These calculated values have been blurred a little, so none is exact

## polar orthorhombic HfO2 (Pca21), Y on Hf's site
approximate HSE06 results
remark: the host may rearrange around Y_Hf(+1)
transition level above valence band (+1/0): 0.56 eV